Machine-learning estimates, not calculations

## HfO2 (space group Pca21, #29), Fe–Be defect pair (Fe_Hf–Be_i)
ML-predicted DFT-HSE06 results
pairing energy (EF at the CBM, energy cost of separating the pair): 0.05 eV